Machine-learning estimates, not calculations

ML-estimated r2SCAN+rVV10 predicts that SrF₂(111) with an Os(0001) overlayer (remark: this method failed a lab check: a work of adhesion's change between two substrates) has a work of separation of 0.56 J/m².